compound, functional, remark, result
AlAs/In₀.₅₆₂₅Ga₀.₄₃₇₅P heterojunction (substrate: InP(001)), ML-HSE06+SOC, this method failed a lab check, Ec(In₀.₅₆₂₅Ga₀.₄₃₇₅P) - Ec(AlAs) -0.2 eV
ZnSe/Cd₀.₆₈₇₅Mg₀.₃₁₂₅Se₀.₁₂₅Te₀.₈₇₅ heterojunction (substrate: CdTe(001)), ML-HSE06+SOC, this method failed a lab check, Ec(Cd₀.₆₈₇₅Mg₀.₃₁₂₅Se₀.₁₂₅Te₀.₈₇₅) - Ec(ZnSe) 0.6 eV